A fitted model's guesses.

| crystal | space group | system | theory | result |
|---|---|---|---|---|
| rhombohedral Y8Cr3SeS4 | R-3m, No. 166 | - | ML-DFT (r2SCAN) | mean atomic volume 23.1 Å³ per atom |
| orthorhombic K2Rb3Cd10F25 | Immm, No. 71 | - | ML-r2SCAN shifted to the HSE06 gap | direct-transition absorption onset at α = 1 × 10⁴ cm⁻¹ 6.35 eV |
| monoclinic trizinc divanadate (Zn3V2O8) | P21/c, No. 14 | - | ML-r2SCAN+U and HSE06 | optical index n 1.94 |
| rhombohedral tristrontium aluminate (Sr3Al2O6) | R32, No. 155 | - | ML-DFT (r2SCAN) | predicted minimum direct band gap 4.16 eV |
| triclinic NiPd3Cl12 | P1, No. 1 | T = 300 K | ML-r2SCAN+U+rVV10 | κ_lat 1.37 W m-1 K-1 |
| Nb3ZnSe2O13F3 | P-3 | - | ML-r2SCAN+rVV10 | average speed of sound 2.99 km s⁻¹ |
| monoclinic YMgAu2BeZn | Cm, No. 8 | - | ML-DFT (r2SCAN) | mean atomic volume 18.0 Å³ per atom |
| cubic Ti2MoMg | Fm-3m, No. 225 | - | ML-DFT (r2SCAN) | interband part of Im ε(ω) at a photon energy of 1 eV 40.2 |